Au12Mg6Mn in P2/m, #10 by ML-r2SCAN → volume-specific absorption cross-section σ_abs/V of a small sphere in H₂O (400–700 nm) 19.0 μm²/μm³
CaCuGe2Sn in I-4m2, #119 by ML-r2SCAN → volume-specific absorption cross-section σ_abs/V of a small sphere in H₂O (400–700 nm) 11.8 μm²/μm³
Rh2Sr13 in P-1, #2 by ML-r2SCAN → volume-specific absorption cross-section σ_abs/V of a small sphere in H₂O (400–700 nm) 51.7 μm²/μm³
GdPr7 in R-3c, #167 by ML-r2SCAN → volume-specific absorption cross-section σ_abs/V of a small sphere in H₂O (400–700 nm) 16.1 μm²/μm³
Ag8Ca3Sn3Sr4Zn4 in Pmn21, #31 by ML-r2SCAN → volume-specific absorption cross-section σ_abs/V of a small sphere in H₂O (400–700 nm) 26.6 μm²/μm³
Ce5CrN4 in C2/m, #12 by ML-r2SCAN → volume-specific absorption cross-section σ_abs/V of a small sphere in H₂O (400–700 nm) 20.3 μm²/μm³
Ba4Ga2Bi5 in P2/m by ML-r2SCAN+rVV10 → volume-specific absorption cross-section σ_abs/V of a small sphere in H₂O (400–700 nm) 16.9 μm²/μm³
BeHoSi in I41md, #109 by ML-r2SCAN → volume-specific absorption cross-section σ_abs/V of a small sphere in H₂O (400–700 nm) 15.6 μm²/μm³
C2HfNb in R-3m, #166 by ML-r2SCAN → volume-specific absorption cross-section σ_abs/V of a small sphere in H₂O (400–700 nm) 13.0 μm²/μm³
Ca2Ga3Sr2 in C2/m, #12 by ML-r2SCAN → volume-specific absorption cross-section σ_abs/V of a small sphere in H₂O (400–700 nm) 33.0 μm²/μm³
Au3InSr2Ti4 in Pnnm, #58 by ML-r2SCAN → volume-specific absorption cross-section σ_abs/V of a small sphere in H₂O (400–700 nm) 19.4 μm²/μm³
CaNi9Si2 in I41/amd, #141 by ML-r2SCAN → volume-specific absorption cross-section σ_abs/V of a small sphere in H₂O (400–700 nm) 17.9 μm²/μm³
CuPdRuSr in Pmmm, #47 by ML-r2SCAN → volume-specific absorption cross-section σ_abs/V of a small sphere in H₂O (400–700 nm) 16.7 μm²/μm³
Ag6Hf2Ta in P6/mmm, #191 by ML-r2SCAN → volume-specific absorption cross-section σ_abs/V of a small sphere in H₂O (400–700 nm) 17.0 μm²/μm³
Ni4Y5Zn in P4/mmm, #123 by ML-r2SCAN → volume-specific absorption cross-section σ_abs/V of a small sphere in H₂O (400–700 nm) 21.3 μm²/μm³
LaMgY in C2/m, #12 by ML-r2SCAN → volume-specific absorption cross-section σ_abs/V of a small sphere in H₂O (400–700 nm) 19.0 μm²/μm³